Estimated by a model fitted to DFT

monoclinic HgCdO<sub>2</sub>(11-1)/monoclinic MgV<sub>2</sub>O<sub>6</sub>(001) junction; ML-r²SCAN+rVV10; work of separation W<sub>sep</sub>: 0.88 J m⁻²